# Predictions of a model fitted to DFT for known or invented materials (not calculations)

Calculations on AgScO₂(011̄2) with an Ar(110) overlayer with ML-r2SCAN+rVV10 with HSE06 band edges yield a valence offset (film less substrate) of -5.19 eV.
With ML-r2SCAN+rVV10 with HSE06 band edges, we obtain for cubic BN(110) with a K₂SiF₆(110) overlayer a valence offset (film less substrate) of -4.00 eV.
With ML-r2SCAN+rVV10 with HSE06 band edges, we obtain for SrAgP(101̄0) with a CuAlTe₂(001) overlayer a valence offset (film less substrate) of -0.95 eV.
Calculations on ScTaO₄(010) with a LaAsTe(100) overlayer with ML-r2SCAN+rVV10 with HSE06 band edges yield a valence offset (film less substrate) of 4.85 eV.
Calculations on Fm-3m ZrO2(111) on Pnma Ca3AsN(001), fit 2 with ML-r2SCAN+rVV10 with HSE06 band edges yield a valence offset (film less substrate) of -4.72 eV.
Calculations on CuInSe₂(110) with a BaF₂(111) overlayer, lattice match 2 with ML-r2SCAN+rVV10 with HSE06 band edges yield a valence offset (film less substrate) of -4.76 eV.
Calculations on SnO(001) with a MgF₂(110) overlayer with ML-r2SCAN+rVV10 with HSE06 band edges yield a valence offset (film less substrate) of -6.70 eV.
Calculations on Pnma Sr3GeO(100) on Cmcm CaPtO3(110) with ML-r2SCAN+rVV10 with HSE06 band edges yield a valence offset (film less substrate) of 1.32 eV.